Calculated results with some random noise added

Q: What does approximate HSE06 give for the La_Hf-Si_Hf complex in HfO2 in Pca21 (remark: some electrons of La_Hf–Si_Hf(-3) may be the host's own)?
A: The binding energy (positive if they attract) (La_Hf(-1) + Si_Hf(-2) → La_Hf–Si_Hf(-3)) is 0.08 eV.

Task: estimate the approximate HSE06 result for As on Si's site next to B on Si's site in 4H-SiC.
Answer: binding energy (positive if they attract) (As_Si(+1) + B_Si(-1) → As_Si–B_Si(0)) 0.46 eV